Throughout this document, values are a machine-learned model's estimates of what the named functional would produce, not calculations or measurements. Some random noise has been added.

Method: ML-predicted r2SCAN; property: relaxed adhesion energy (work per area to split the interface, minimized over which surface keeps the impurity); structure: the RuAl(110)/MnP-type NiGe(011) boundary decorated with H at a coverage of 0.86 ML (remark: not checked against measurements); value: 1.31 J/m².
Result for the W_i defect at the Ga (α-gallium)/Si(110) interface (remark: an idealized interface), ML-predicted r2SCAN level, segregation energy (negative when the best interface site is more stable than a site inside the semiconductor): about -2.51 eV.
The relaxed film-substrate work of separation that ML-predicted r2SCAN assigns to an overlayer of Pb(111) on Nb-ended NbB2(0001) (aluminium diboride structure) with 2.7 atoms of C per square nanometre at the buried interface (remark: not checked against measurements) is 1.99 J/m2.
ML-predicted HSE06 predicts the binding energy for the La-on-W substitution adjacent to Cr at an interstitial site in bulk 2H-WS2 (remark: all defects neutral) to be 1.80 eV.
Within the ML-predicted HSE06 approximation, the attachment energy (one extra neutral interstitial joining a neutral cluster, positive if bound) for an interstitial Ni atom added to a vacancy with two Ga on neighbouring lattice sites in Ge takes the value 2.9 eV.
For an interface between Lu and Si(111) containing Sn on the Si sublattice (remark: an idealized interface), the ML-predicted r2SCAN segregation energy is -0.6 eV.
At the ML-predicted r2SCAN level, the best-site segregation energy (interface minus semiconductor interior) for Ni3B (relaxed from COD 8102955) on Si(110) with B at a site normally held by Si at the interface (remark: an idealized interface) is -0.5 eV.
Q: What is the ML-predicted r2SCAN solute segregation energy (energy with the dopant at its preferred interface site less that with it in the semiconductor) for an interface between ZrCr2 (relaxed from COD 1524738) and Si(001) containing Al on the Si sublattice (remark: an idealized interface)? A: -1.4 eV.
ML-predicted HSE06 neutral binding energy (referenced to the two isolated neutral defects, positive if pairing is favoured) for a complex of interstitial vanadium and an extra Ta atom between lattice sites at nearest-neighbour separation in SiGe, ordered as zinc blende (the real alloy is random): 1.3 eV.
With ML-predicted HSE06, the binding energy (energy released when two neutral defects form a neutral pair) for an interstitial Ag atom and substitutional Ta on the Si site on neighbouring sites in silicon is about 0.77 eV.
At the ML-predicted r2SCAN+rVV10 level, the film-substrate work of separation (including relaxation, with the impurity remaining on the surface where it is more stable) for an interface holding Si at 2/3 monolayer coverage between Ni(001) and delafossite-type PdCoO2(01-12) (remark: this method has passed no lab check, and failed one on pairs that react) is 3.2 J/m2.
ML-predicted HSE06 puts the defect binding energy (pair and separate parts all uncharged, positive means bound) for the 1NN complex of an extra B atom between lattice sites with the Zr_i defect in Ge (Fd-3m) at about 2.0 eV.
In the case of SiGe, ordered as zinc blende (the real alloy is random) containing Nb on the Si sublattice and the Co_i defect as nearest neighbours (remark: all defects neutral), the defect-defect binding energy from ML-predicted HSE06 is 1.51 eV.
